Approximate values: calculated results with some random noise added.

Note that the approximate r²SCAN with HSE06 band edges electron barrier for a Hf3Si2 contact to ZnTe(110) (remark: this method failed a lab check: a barrier's change between two contacts on one III–V crystal; this method failed a lab check: a barrier's change between two nitrides or other such compounds on Si or Ge) is about 0.71 eV.
For the electron barrier for hexagonal TaS2(0001) deposited on cubic Cu2O(111) (remark: this method failed a lab check: a barrier's change between two metals on one substrate), the approximate r²SCAN+rVV10 with HSE06 band edges value is about 1.10 eV.
Property: electron barrier; system: Mg2La on Cd2SeTe(001) (remark: this method failed its lab check); approximate r²SCAN with HSE06 band edges value: -0.36 eV.
Next is a Zr3Cu4Si2 contact to Ge(110) (remark: this method failed its lab check), where approximate r²SCAN with HSE06 band edges puts the electron barrier at about 0.2 eV.
The value we adopt for the approximate r²SCAN+rVV10 with HSE06 band edges electron barrier of Ag(111)/GaPO4(01−12) is 3.11 eV.
Within the approximate r²SCAN with hybrid band edges approximation, the electron barrier for the SiGe–Tb0.8Si0.2O1.6 interface (remark: a learned potential made the glass; this method failed its lab check; 4f levels left out) takes the value about 2.59 eV.
Within approximate r²SCAN+rVV10 with HSE06 band edges, the electron barrier for monoclinic TaSb2(20-1) deposited on tetragonal AgGaTe2(110) (remark: this method failed a lab check: a barrier's change between two metals on one substrate) comes to about 0.66 eV.
Here the electron barrier for cubic SrHg(110) deposited on orthorhombic Ca3VN3(001) (remark: this method failed a lab check: a barrier's change between two metals on one substrate) is given by approximate r²SCAN+rVV10 with HSE06 band edges as about 0.6 eV.
The approximate r²SCAN with hybrid band edges prediction for the electron barrier of amorphous La0.7Ta0.3O1.8 on GaN (remark: a learned potential made the glass; this method failed a lab check: barrier for electrons) is about 1.8 eV.
